Estimates for ideal, clean interfaces

estimated r²SCAN+rVV10 gives PdTe(10$\bar{1}$0) on a Ca$_3$SnO(110) substrate (remark: this method failed a lab check: work of separation) a work of separation of 1.3 J/m². estimated r²SCAN+rVV10 predicts that a film of CuPd(110) on LaGaO$_3$(120) (remark: this method failed a lab check: a work of adhesion's change between two substrates) has a work of separation of 1.4 J/m². estimated r²SCAN+rVV10 predicts that TaSb$_2$(10$\bar{1}$) on an Ag(100) substrate has a work of separation of 1.4 J/m². estimated r²SCAN+rVV10 predicts that a film of Cu(001) on Y-terminated YB$_2$(0001) (remark: this method has passed no lab check, and failed one on pairs that react) has a work of separation of 2.8 J/m². estimated r²SCAN+rVV10 gives PdTe(0001) on a LuNbO$_4$(010) substrate (remark: this method failed a lab check: work of separation) a work of separation of 0.4 J/m². estimated r²SCAN+rVV10 gives Co$_2$Si(101) on a Cs(110) substrate a work of separation of 1.1 J/m². estimated r²SCAN+rVV10 predicts that SmRh(110) on a ZnGa$_2$O$_4$(100) substrate (remark: this method failed a lab check: work of separation) has a work of separation of 3 J/m². estimated r²SCAN+rVV10 gives Pmmn RuB2(100) on P63/mmc Ti3AlC2(0001) a work of separation of 4.9 J/m². estimated r²SCAN+rVV10 gives CaAg(001) on a Pa(110) substrate a work of separation of 2.1 J/m². estimated r²SCAN+rVV10 gives P4/mmm PdHg(110) on Im-3m K(111) a work of separation of 1.1 J/m². estimated r²SCAN+rVV10 predicts that LaPt$_2$(111) on a TaSe$_3$(001) substrate has a work of separation of 2 J/m². estimated r²SCAN+rVV10 gives Fe$_3$C(110) on a Na$_3$Sb(0001) substrate (remark: this method failed a lab check: work of separation) a work of separation of 1 J/m². estimated r²SCAN+rVV10 predicts that a film of Na(110) on ZrC(001) (remark: this method has passed no lab check, and failed one on pairs that react) has a work of separation of 0.9 J/m². estimated r²SCAN+rVV10 gives P6/mmm VB2(10-12) on Fm-3m Ni(110) a work of separation of 4 J/m². estimated r²SCAN+rVV10 predicts that CoSn$_2$(100) on a ScB$_2$(0001) substrate has a work of separation of 2.5 J/m². estimated r²SCAN+rVV10 predicts that I4/mmm ZrAl3(101) on P4mm BaTiO3(110) (remark: this method failed a lab check: work of separation) has a work of separation of 1.8 J/m². estimated r²SCAN+rVV10 gives P63/mmc PdTe(10-10) on Cmcm CaAg(001) a work of separation of 1.8 J/m². estimated r²SCAN+rVV10 gives YSi(010) on a Hf$_5$Al$_3$N(10$\bar{1}$1) substrate a work of separation of 2.5 J/m². estimated r²SCAN+rVV10 gives Im-3m Nb(111) on P63/mcm Hf5Si3(0001) a work of separation of 4.9 J/m². estimated r²SCAN+rVV10 gives Fm-3m Al(110) on P63/mmc Os(0001) a work of separation of 3.6 J/m². estimated r²SCAN+rVV10 predicts that Pnma TiSi(110) on Fm-3m ScB12(110) has a work of separation of 3.7 J/m². estimated r²SCAN+rVV10 predicts that TiRe(100) on a Sr$_2$NBr(10$\bar{1}$1) substrate (remark: this method failed a lab check: work of separation) has a work of separation of 0.9 J/m². estimated r²SCAN+rVV10 predicts that Cmcm BaPd(010) on P-62m Pt2Ge(10-10) has a work of separation of 2 J/m². estimated r²SCAN+rVV10 predicts that RbO(001) on a MgAl$_2$O$_4$(110) substrate has a work of separation of 0.3 J/m².